These calculated values have been blurred a little, so none is exact.

Our approximate r2SCAN estimate of the top of the highest hop in which the guest moves for migration of the Fe$_{B}$–Va$_{B}$ pair in boron nitride (F$\bar{4}$3m, zinc-blende, q=-3, unpaired electrons: 1) is 2.17 eV.
For migration of the N$_{O}$–Va$_{O}$ pair in hafnia (Pca2$_{1}$, polar orthorhombic, q=+1), the top of the highest hop in which the guest moves at the approximate HSE06 level of theory is about 1.28 eV.
According to approximate HSE06, the top of the highest hop in which the guest moves for migration of the B$_{La}$–Va$_{La}$ pair in lanthana (P$\bar{3}$m1, hexagonal, q=-3) equals 1.72 eV.
System: Ag migration by the vacancy mechanism in Mo (Im-3m, bcc, on Mo's site, paired with a vacancy of Mo); functional: approximate r2SCAN; top of the highest hop in which the guest moves: about 0.9 eV.
Method: approximate r2SCAN; property: top of the highest hop in which the guest moves; structure: Ge migration by the vacancy mechanism in Ti (P63/mmc, hcp, on Ti's site, paired with a vacancy of Ti); value: about 0.53 eV.
